A machine-learned model estimated all of the following values to approximate the stated functional; they are not calculations or measurements. Some random noise has been added.

In this work, the bulk-to-interface transfer energy (dopant energy at the best interface site minus that in the semiconductor) for Pt on Si (100) with a single boron atom replacing Si at the interface (remark: an idealized interface) at the ML-predicted r2SCAN level is -0.89 eV.
Turning to an interstitial cobalt atom at the Cu (fcc)/SiGe (110) interface (remark: an idealized interface), the ML-predicted r2SCAN dopant segregation energy (best interface site relative to the semiconductor interior, negative if the interface is preferred) amounts to about -1.6 eV.
ML-predicted HSE06 predicts the E_bind (neutral defects, energy released on pairing) for vanadium at the Ge position paired with an interstitial Na atom in zinc-blende SiGe (No. 216, ordered alloy) to be about 0.8 eV.
The table lists the ML-predicted r2SCAN+rVV10 impurity-modified work of separation for the Sn (100)/Co-terminated CoSi (111) boundary decorated with 6.8 boron atoms per square nanometre (remark: this method has passed no lab check, and failed one on pairs that react) as about 1.6 J/m^2.
Note that the ML-predicted r2SCAN+rVV10 work of separation (relaxed, with the impurity staying on whichever surface gives the lower energy) for the Re (0001)-on-MoO2 (010) interface carrying 6.2e14 atoms/cm² of sulfur (remark: this method has passed no lab check, and failed one on pairs that react) is 0.5 J/m^2.
Density functional theory with ML-predicted HSE06 puts the binding energy of the complex (neutral defects, positive if bound) for Zr(Ge)–F(Ge) in Ge at about 2.89 eV.
[ML-predicted r2SCAN] The relaxed adhesion energy (work per area to split the interface, minimized over which surface keeps the impurity) for the W (110)/Si-terminated Ti3SiC2 (0001) junction incorporating 11.1 fluorine atoms per square nanometre (remark: not checked against measurements) is 1.0 J/m^2.
At the ML-predicted r2SCAN level, the film-substrate work of separation (including relaxation, with the impurity remaining on the surface where it is more stable) for the Pb (001)/TiO2-terminated SrTiO3 (001) interface with 5.8e14 atoms/cm² of oxygen (remark: not checked against measurements) is 0.8 J/m^2.
The entry for the carbon-on-Si substitution at the SiGe (110) face beneath a layer of LaSi2 (ThSi2 type) (remark: an idealized interface) records the ML-predicted r2SCAN solute segregation energy (energy with the dopant at its preferred interface site less that with it in the semiconductor) as about -1.1 eV.
The ML-predicted r2SCAN best-site segregation energy (interface minus semiconductor interior) for the NiSb/Si (100) interface with an interstitial tungsten atom (remark: an idealized interface) is -3.2 eV.
